the β-Al0.25In0.25Ga1.5O3/β-(Al0.75Ga0.25)2O3 interface, (−201) orientation, at the in-plane lattice constant of β-Ga2O3 was studied in an ML model of a dielectric-dependent hybrid + spin-orbit coupling (remark: this method failed a lab check), where its conduction band step from β-Al0.25In0.25Ga1.5O3 to β-Al1.5Ga0.5O3 equals 1.1 eV.
Within an ML model of a dielectric-dependent hybrid + spin-orbit coupling, the PbTiO3/YScO3 interface, (001) orientation, at the in-plane lattice constant of AgNbO3 (remark: this method failed a lab check) is found to have a conduction band step from PbTiO3 to YScO3 of 3.3 eV.
Within an ML model of a dielectric-dependent hybrid + spin-orbit coupling, the β-Al0.75In0.5Ga0.75O3/β-(Al0.125Ga0.875)2O3 interface, (001) orientation, at the in-plane lattice constant of β-Al0.5Ga1.5O3 (remark: this method failed a lab check) is found to have a conduction band step from β-Al0.75In0.5Ga0.75O3 to β-Al0.25Ga1.75O3 of 0.2 eV.
Within an ML model of a dielectric-dependent hybrid + spin-orbit coupling, the β-Al1.5In0.25Ga0.25O3/β-Al1.25In0.5Ga0.25O3 interface, (001) orientation, at the in-plane lattice constant of β-Al0.25Ga1.75O3 (remark: this method failed a lab check) is found to have a conduction band step from β-Al1.5In0.25Ga0.25O3 to β-Al1.25In0.5Ga0.25O3 of -0.5 eV.
the La0.5Bi0.5ScO3/Sr0.5Ca0.5Zr0.75Ti0.25O3 interface, (001) orientation, at the in-plane lattice constant of LSAT was studied in an ML model of a dielectric-dependent hybrid + spin-orbit coupling (remark: this method failed a lab check), where its conduction band step from La0.5Bi0.5ScO3 to Sr0.5Ca0.5Zr0.75Ti0.25O3 equals -0.1 eV.
Within an ML model of a dielectric-dependent hybrid + spin-orbit coupling, the LaGa0.25In0.75O3/KTaO3 interface, (001) orientation, at the in-plane lattice constant of BiIn0.75Lu0.25O3 (remark: this method failed a lab check) is found to have a conduction band step from LaGa0.25In0.75O3 to KTaO3 of -1.3 eV.
BaHf0.25Ti0.75O3/LaScO3 on SrZr0.5Ti0.5O3(001) was studied in an ML model of a dielectric-dependent hybrid + spin-orbit coupling (remark: this method failed a lab check), where its conduction band step from BaHf0.25Ti0.75O3 to LaScO3 equals 2.7 eV.
the PbHfO3/KNbO3 interface, (001) orientation, at the in-plane lattice constant of CaTiO3 was studied in an ML model of a dielectric-dependent hybrid + spin-orbit coupling (remark: this method failed a lab check), where its conduction band step from PbHfO3 to KNbO3 equals -1.0 eV.
the KNbO3/SrZr0.75Ti0.25O3 interface, (001) orientation, at the in-plane lattice constant of Ca0.5Pb0.5HfO3 was studied in an ML model of a dielectric-dependent hybrid + spin-orbit coupling (remark: this method failed a lab check), where its conduction band step from KNbO3 to SrZr0.75Ti0.25O3 equals 1.5 eV.
Within an ML model of a dielectric-dependent hybrid + spin-orbit coupling, PbSnO3/K0.5Na0.5SbO3 on LaYO3(001) (remark: this method failed a lab check) is found to have a conduction band step from PbSnO3 to K0.5Na0.5SbO3 of -1.9 eV.
the AgSbO3/PbTiO3 interface, (001) orientation, at the in-plane lattice constant of SrZr0.75Sn0.25O3 was studied in an ML model of a dielectric-dependent hybrid + spin-orbit coupling (remark: this method failed a lab check), where its conduction band step from AgSbO3 to PbTiO3 equals 1.8 eV.
the Ca0.5Pb0.5SnO3/Ba0.5Sr0.5Hf0.25Ti0.75O3 interface, (001) orientation, at the in-plane lattice constant of YLuO3 was studied in an ML model of a dielectric-dependent hybrid + spin-orbit coupling (remark: this method failed a lab check), where its conduction band step from Ca0.5Pb0.5SnO3 to Ba0.5Sr0.5Hf0.25Ti0.75O3 equals -0.4 eV.
Within an ML model of a dielectric-dependent hybrid + spin-orbit coupling, PbTiO3/K0.5Na0.5NbO3 on BiAl0.25Sc0.75O3(001) (remark: this method failed a lab check) is found to have a conduction band step from PbTiO3 to K0.5Na0.5NbO3 of -0.4 eV.
the CaSnO3/LaScO3 interface, (001) orientation, at the in-plane lattice constant of PbSnO3 was studied in an ML model of a dielectric-dependent hybrid + spin-orbit coupling (remark: this method failed a lab check), where its conduction band step from CaSnO3 to LaScO3 equals 2.3 eV.
Within an ML model of a dielectric-dependent hybrid + spin-orbit coupling, the PbZr0.25Sn0.75O3/SrGeO3 interface, (001) orientation, at the in-plane lattice constant of Ca0.5Pb0.5ZrO3 (remark: this method failed a lab check) is found to have a conduction band step from PbZr0.25Sn0.75O3 to SrGeO3 of -1.9 eV.
Within an ML model of a dielectric-dependent hybrid + spin-orbit coupling, the Ba0.5Sr0.5Sn0.5Ti0.5O3/KNbO3 interface, (001) orientation, at the in-plane lattice constant of KTaO3 (remark: this method failed a lab check) is found to have a conduction band step from Ba0.5Sr0.5Sn0.5Ti0.5O3 to KNbO3 of -2.0 eV.
β-Al0.25In0.25Ga1.5O3/β-Al0.5In0.5GaO3 on β-Al0.75In0.5Ga0.75O3(001) was studied in an ML model of a dielectric-dependent hybrid + spin-orbit coupling (remark: this method failed a lab check), where its conduction band step from β-Al0.25In0.25Ga1.5O3 to β-Al0.5In0.5GaO3 equals 0.0 eV.
Within an ML model of a dielectric-dependent hybrid + spin-orbit coupling, the β-Al0.25In0.25Ga1.5O3/β-(Al0.375Ga0.625)2O3 interface, (001) orientation, at the in-plane lattice constant of β-Al0.5Ga1.5O3 (remark: this method failed a lab check) is found to have a conduction band step from β-Al0.25In0.25Ga1.5O3 to β-Al0.75Ga1.25O3 of 0.7 eV.
the K0.5Ag0.5TaO3/LaScO3 interface, (001) orientation, at the in-plane lattice constant of KTaO3 was studied in an ML model of a dielectric-dependent hybrid + spin-orbit coupling (remark: this method failed a lab check), where its conduction band step from K0.5Ag0.5TaO3 to LaScO3 equals 2.5 eV.
the BaTiO3/PbSnO3 interface, (001) orientation, at the in-plane lattice constant of KTaO3 was studied in an ML model of a dielectric-dependent hybrid + spin-orbit coupling (remark: this method failed a lab check), where its conduction band step from BaTiO3 to PbSnO3 equals 0.2 eV.
Within an ML model of a dielectric-dependent hybrid + spin-orbit coupling, the BiScO3/La0.5Y0.5ScO3 interface, (001) orientation, at the in-plane lattice constant of KTa0.5Sb0.5O3 (remark: this method failed a lab check) is found to have a conduction band step from BiScO3 to La0.5Y0.5ScO3 of 1.9 eV.
the BiScO3/YInO3 interface, (001) orientation, at the in-plane lattice constant of PbHfO3 was studied in an ML model of a dielectric-dependent hybrid + spin-orbit coupling (remark: this method failed a lab check), where its conduction band step from BiScO3 to YInO3 equals 0.6 eV.
Within an ML model of a dielectric-dependent hybrid + spin-orbit coupling, CaTiO3/CaZr0.5Ti0.5O3 on LaGaO3(001) (remark: this method failed a lab check) is found to have a conduction band step from CaTiO3 to CaZr0.5Ti0.5O3 of 0.7 eV.
BiGaO3/SrHfO3 on Ba0.5Pb0.5Zr0.5Sn0.5O3(001) was studied in an ML model of a dielectric-dependent hybrid + spin-orbit coupling (remark: this method failed a lab check), where its conduction band step from BiGaO3 to SrHfO3 equals 2.3 eV.